ML-r2SCAN predicts that Nd5As2O10Cl (space group C2/m) has a mean electron effective mass of 1.0 m_e.
an ML model of a learned potential gives AlGeYScOx glass (Al:Ge:Y:Sc = 70:12:11:7) a density of 3.4 g/cm³.